# Neural-network predictions for materials that may not exist (not simulated directly)

With ML-r2SCAN+rVV10, we obtain for orthorhombic Mg₅Bi₂As₂ (space group Cmce) an ωp of 2.71 eV. Calculations on YFeIrAs2 (space group I-4m2) with ML-r2SCAN meta-GGA yield an ωp of 2.29 eV. With ML-r2SCAN meta-GGA, we obtain for monoclinic Ti₈Bi₂Sb (space group C2/m) an ωp of 1.23 eV. Calculations on tetragonal AcCuBi₂ (space group I4/mmm) with ML-r2SCAN+rVV10 yield an ωp of 4.29 eV.